Estimates from a network trained on simulations for real and hypothetical materials (not first-principles results):

With ML-r2SCAN, we obtain for hexagonal Sc₃RuRh₂Ga₃ (P6̄2m, #189) a C12 of 125 GPa. With ML-r2SCAN, we obtain for orthorhombic Y₃Mg₂AuIr₂In (Amm2, #38) a C12 of 86 GPa.